1. W2CuLaO8 [P-1, no. 2], As substitutional on O (As_O): ML-r2SCAN, against HSE06's band edges distance of the deepest charge transition level from the closer band edge 0.98 eV